Surrogate-model predictions for materials that may not exist

ML-r²SCAN gives Bi and Sc on each other's sites in Bi3ScO6 (space group R-3) (charge: 0) a site-exchange energy for two neighboring atoms of 1.0 eV.
ML-r²SCAN gives Ba2CuSbO6 (space group I4/m, No. 87) an εs of 24.
ML-r2SCAN+rVV10 gives NaSCN·2H2O (space group C2/c, No. 15) a hole effective mass mh* of 5 m_e.
ML-r²SCAN predicts that BaYCuO3 (space group Pbcm) has a heat of formation of -2.7 eV atom⁻¹.
ML-r²SCAN predicts that a TaPd8Se2S2(10-1) slab (space group Pm, No. 6) has a work function of 5.0 eV.
ML-r2SCAN+rVV10 gives Cs3AlSb2 (space group Ibam, No. 72) (temperature: 300) an average lattice thermal conductivity κL at 300 K without isotope scattering (Boltzmann transport equation, r2SCAN) of 0.6 W m-1 K-1.
ML-r²SCAN gives GaNpO4 (space group I4/mcm) a heat of formation of -2.7 eV atom⁻¹.
ML-r2SCAN+rVV10 gives a scheelite-type lithium samarium molybdate(310) slab (space group I-4, No. 82) a surface energy per unit area of 0.9 J/m^2.
ML-r2SCAN+rVV10 gives bilayer TaFe2Te3 (remark: this method failed a lab check) an ideal work of separation of 0.34 J/m^2.
ML-r²SCAN gives Rb3EuSi2O7 (space group P63/mmc) a hole effective mass mh* of 7 m_e.
ML-r2SCAN+U predicts that C7H6MnN4O2 (space group P2, No. 3) has an ε_inf of 3.0.
ML-r²SCAN predicts that KCa2MoAs5 (space group P21/c) (remark: without LO-TO splitting) has a top zone-centre optical mode of 304 cm^-1.